Estimated by a model fitted to DFT

## orthorhombic Cu3Sn(100) with a hcp Lu(10-11) overlayer
ML-predicted r²SCAN+rVV10 results
interfacial work of separation: 2.9 J/m^2

## cubic TiRu(111) with a cubic Sr3SnO(100) overlayer
ML-predicted r²SCAN+rVV10 results
interfacial work of separation: 2.51 J/m^2

## cubic LuPd(111) with a hexagonal VP(10-10) overlayer
ML-predicted r²SCAN+rVV10 results
interfacial work of separation: 2.8 J/m^2

## L12 ScRh3(100) with a β-W(100) overlayer
ML-predicted r²SCAN+rVV10 results
interfacial work of separation: 5.83 J/m^2

## baddeleyite-structured HfO2(−111) covered by Tl(0001)
ML-predicted r²SCAN+rVV10 results
remark: this method failed a lab check: a work of adhesion's change between two substrates
interfacial work of separation: 0.54 J/m^2

## rhombohedral ZnCO3(10-14) with a rock-salt KI(100) overlayer
ML-predicted r²SCAN+rVV10 results
interfacial work of separation: 0.28 J/m^2

## tetragonal AgIn5Se8(001) with a tetragonal MgSiAs2(101) overlayer
ML-predicted r²SCAN+rVV10 results
interfacial work of separation: 0.73 J/m^2

## trigonal Sc2C(10-10) with a cubic ScPt3(111) overlayer
ML-predicted r²SCAN+rVV10 results
interfacial work of separation: 2.74 J/m^2

## hexagonal CaAgAs(0001) with a tetragonal CoPt(101) overlayer
ML-predicted r²SCAN+rVV10 results
remark: this method failed a lab check: work of separation
interfacial work of separation: 1.49 J/m^2

## rhombohedral Ga3PO7(11-20) with a cubic Mo3Si(111) overlayer
ML-predicted r²SCAN+rVV10 results
remark: this method failed a lab check: work of separation
interfacial work of separation: 3.11 J/m^2

## monoclinic TiS3(001) with a c-BN(100) overlayer
ML-predicted r²SCAN+rVV10 results
interfacial work of separation: 0.84 J/m^2

## orthorhombic Sr3Sn2O7(100) with an orthorhombic CaNb2O4(100) overlayer
ML-predicted r²SCAN+rVV10 results
interfacial work of separation: 0.91 J/m^2